compound & method & remark & valence band discontinuity ΔE$_v$ (positive if higher in Si$_{0.09375}$Ge$_{0.90625}$) [eV] \\
\hline
Si$_{1-x}$Ge$_x$ (x = 0.90625)/In$_{0.1875}$Ga$_{0.8125}$As$_{0.75}$Sb$_{0.25}$ heterostructure, pseudomorphic on Ge(110) & ML-HSE06 + spin-orbit coupling & this method failed a lab check & 0.0 \\